According to ML-r2SCAN+rVV10, a-Te0.37Si0.34Ge0.22Se0.07 (remark: a learned potential made the glass) has a density of 4.4 g/cm3.
According to ML-HSE06 with spin–orbit coupling, the In0.75Ga0.25As0.5625Sb0.4375/InGaSb (50% In) heterojunction on a (001) In0.5625Ga0.4375Sb substrate (remark: this method failed a lab check) has a conduction band offset of In0.5Ga0.5Sb with respect to In0.75Ga0.25As0.5625Sb0.4375 of 0.5 eV.
At the ML-r2SCAN with HSE06 band edges level, the Si (001)–LuB2 interface, with segregated Ag (remark: this method failed a lab check) shows an n-type barrier height of 0.3 eV.
At the ML-r²SCAN level, La2Ir2In3 (space group C2/m, #12) shows a ħω_p of 3.5 eV.
According to ML-HSE06 with spin–orbit coupling, the InAlAs (56.25% In)/In0.875Ga0.125As0.4375P0.5625 heterojunction on a (001) InP substrate (remark: this method failed a lab check) has a conduction band offset of In0.875Ga0.125As0.4375P0.5625 with respect to In0.5625Al0.4375As of -0.3 eV.
At the ML-r²SCAN level, CaY9Au2 (space group P4/mmm) shows a shear modulus of elasticity of 24 GPa.
According to ML-r2SCAN with HSE06's shift, amorphous Si61Al20Co19 oxynitride with 39% N (remark: a learned potential made the glass; this method failed a lab check) has an estimated Tauc-plot optical bandgap of 4.1 eV.
According to ML-r²SCAN, Al2OF4 (space group P42/n, #86) has an electronic contribution to the dielectric constant from r2SCAN of 2.2.
At the ML model of a dielectric-dependent hybrid with spin–orbit coupling level, the AgNbO3/BaSnO3 heterojunction on a (001) Ca0.5Pb0.5HfO3 substrate (remark: this method failed a lab check) shows a conduction band offset of BaSnO3 with respect to AgNbO3 of 0.0 eV.
At the ML-r2SCAN+rVV10 level, PtCdS3 (space group Cmcm, #63) shows an effective mass of holes of 0.8 m_e.
At the ML-r2SCAN+D3 level, amorphous Ge12As6Te60Se22 (remark: a learned potential made the glass) shows an E_form of 0.0 eV atom⁻¹.
According to ML-r²SCAN, an ordered W0.5Mo0.5Te2(111) slab (space group Pnma, #62) has a surface formation energy of 0.4 J m⁻².